Within ML-HSE06 + SOC, Cd0.625Mg0.375S0.5625Te0.4375/Cd0.75Mg0.25Se on InAs(001) (remark: this method failed a lab check) is found to have a barrier height for holes going from Cd₀.₆₂₅Mg₀.₃₇₅S₀.₅₆₂₅Te₀.₄₃₇₅ to Cd₀.₇₅Mg₀.₂₅Se of 0.37 eV. the Pd (111)/CdBr₂ (0001) [4H polytype] interface was studied in ML-r²SCAN+rVV10 (remark: this method failed a lab check), where its W_sep equals 0.56 J/m². Within ML-r²SCAN, the (01-1) surface of KAg15Cd8Sn8S32 in P1 is found to have a surface formation energy of 0.36 J/m². TiSi2Sn2O9 in P-1 was studied in ML-r²SCAN (remark: without LO-TO splitting), where its top zone-centre optical mode equals 1060 cm^-1. AuTi on amorphous ZrO2 was studied in ML-r²SCAN (remark: a learned potential made the glass), where its unrelaxed Wad equals 3.03 J/m². Within ML-r²SCAN, the (10-10) surface of MnGe2 in P6/mmm is found to have a work function of 4.46 eV. Within ML-r²SCAN with HSE06's shift, B₂O₃-Y₂O₃-Nb₂O₅ glass (42 mol% Y₂O₃ and 5 mol% Nb₂O₅, balance B₂O₃) (remark: a learned potential made the glass; this method failed a lab check) is found to have an estimated band gap energy by the Tauc method of 4.85 eV. W₇MoSe₁₆ in P6̄m2, hexagonal was studied in ML-r²SCAN and r²SCAN+rVV10, where its low-frequency dielectric constant equals 11.9. Te₅₅Ga₃₃Ge₁₂ glass was studied in an ML model of a learned potential, where its density equals 5.10 g/cc. Within ML-r²SCAN and HSE06, Sc₂Ni(SeO₄)₂(TeO₃)₂ in P1̄, triclinic is found to have a low-frequency dielectric constant of 9.3. Mg₆Zr₅PbO₁₈ in P1̄, triclinic was studied in ML-HSE06, on the structure from r²SCAN, where its optical dielectric constant ε∞ calculated with HSE06 equals 3.82. Within ML-r²SCAN+U, Ca₂Mo₃O₈ in P1̄, triclinic (remark: without LO-TO splitting) is found to have a top zone-centre optical mode of 692 cm^-1. Si₀.₇₂Y₀.₁₇Al₀.₁₁O₁.₃₈N₀.₃₂ glass was studied in ML-r²SCAN+rVV10 (remark: a learned potential made the glass), where its Young's modulus E equals 105 GPa. Within ML-r²SCAN+U, Mg₂MnAl₂V₃O₂(AcO₄)₄(OH)F in P1, triclinic is found to have a bulk modulus B0 of 153 GPa. Within ML-HSE06 + SOC, In₀.₅Ga₀.₅As₀.₉₃₇₅P₀.₀₆₂₅/Ga₀.₈₇₅Al₀.₁₂₅Sb, coherently strained to (001)-oriented In₀.₂₅Ga₀.₇₅As (remark: this method failed a lab check) is found to have a barrier height for electrons going from In₀.₅Ga₀.₅As₀.₉₃₇₅P₀.₀₆₂₅ to Al₀.₁₂₅Ga₀.₈₇₅Sb of 0.67 eV. Te₄₃Ge₃₃S₂₄ glass was studied in ML-r²SCAN+rVV10 (remark: a learned potential made the glass), where its density equals 4.60 g/cc. Within ML-r²SCAN+rVV10 with HSE06 band edges, CaGe₂O₅ (100) with a ThN (111) overlayer (remark: this method failed a lab check) is found to have an electron barrier height of 0.64 eV. Within ML-r²SCAN, the (111) surface of Bi₂GaSb₂ in C2/m, monoclinic is found to have a surface formation energy of 0.30 J/m². amorphous La63Si37 oxide was studied in ML-r²SCAN+rVV10 (remark: a learned potential made the glass), where its Young's modulus E equals 78 GPa. Ag₀.₅K₀.₅NbO₃/BiLuO₃, coherently strained to (001)-oriented KNbO₃ was studied in an ML model of a dielectric-dependent hybrid + SOC (remark: this method failed a lab check), where its barrier height for holes going from K₀.₅Ag₀.₅NbO₃ to BiLuO₃ equals -0.75 eV. A Hᵢ center in LaZnPO in P4/nmm, tetragonal (in the growth that favours it most) was studied in ML-r²SCAN with HSE06 band edges (remark: further charges may be stable), where its formation energy (EF = Eg/2) equals 1.32 eV. Within ML-r²SCAN+rVV10, ZnO/HfO₂-doped Ta₂O₅ glass (19.3 mol% ZnO and 5.3 mol% HfO₂) (remark: a learned potential made the glass) is found to have a density of 7.54 g/cc. Within ML-r²SCAN, Li₃NpS₄ in P2/c, monoclinic is found to have a r2SCAN high-frequency relative permittivity of 7.59. Within ML-r²SCAN+U, Mg₃Ni₃Se₂O₄ in C2/m, monoclinic (remark: without LO-TO splitting) is found to have a top zone-centre optical mode of 541 cm^-1. Lu₃H₃I₂Br₄ in C2/c, monoclinic was studied in ML-HSE06, where its estimated band gap equals 4.13 eV. Within ML-r²SCAN+rVV10, the (110) surface of NaZn₂GaSe₄ in I4̄2m, tetragonal is found to have an ionization potential (IP) of 5.79 eV. Within ML-r²SCAN, amorphous Al66Sr17La17 oxide (remark: a learned potential made the glass) is found to have a zero-frequency dielectric constant of 11.8. The (101̄) surface of CaIn₂Si₂ in C2/m, monoclinic was studied in ML-r²SCAN+rVV10, where its surface formation energy equals 0.70 J/m². K₂UTeO₇ in P2₁/c, monoclinic was studied in ML-r²SCAN, where its valence-band hole effective mass equals 6.9 m₀. La₇YScFe₇O₂₄ in P1̄, triclinic was studied in ML-r²SCAN+U, where its valence-band hole effective mass equals 1.36 m₀. ZnO (101̄0) covered by Zn was studied in ML-r²SCAN with HSE06 band edges (remark: this method failed a lab check), where its electron barrier height equals -0.06 eV. Si (001) covered by ZrNi₃, with Be segregation was studied in ML-r²SCAN, where its specific interface energy γi equals 0.28 J/m².